| Formula | Space group | Theory | Remark | Result |
|---|---|---|---|---|
| PtNi2Ga3ZnMg6Ca2 | C2, No. 5 | ML-DFT (r2SCAN) | - | imaginary part of the dielectric constant due to interband transitions at 0.75 eV 59 |
| C10H9BrSe3 | P21 | ML-r2SCAN+rVV10 shifted to the HSE06 gap | - | direct optical absorption coefficient α at λ = 589 nm 0.0 per μm |
| La3AuAl3Ge2 | P-62m | ML-DFT (r2SCAN) | probably metallic, and in good metals electrons carry most of the heat | amorphous limit of the lattice thermal conductivity 0.565 W/m-K |
| AsI2BrO | P-1, No. 2 | ML-r2SCAN+rVV10 | - | longitudinal wave speed c_L 2.07 km s⁻¹ |
| InSc2CuS4 | P2/m, No. 10 | ML-r2SCAN+rVV10 | - | m_e*[001] 1.02 m_0 |
| ordered Mg0.5Hg0.5Te | P-4m2, No. 115 | ML-r2SCAN+rVV10 and r2SCAN | - | maximum harvesting FOM (e_31,f)²/(ε_0ε_r) 0.26 GPa |
| Ti2In5 on Si(111) | - | ML-r2SCAN with HSE06 band edges | this method failed a lab check | p-type barrier height 0.64 eV |
| Pd4Ga3In2Sc3Mg2 | Pmmn, No. 59 | ML-DFT (r2SCAN) | - | R(450 nm) 48.3 % |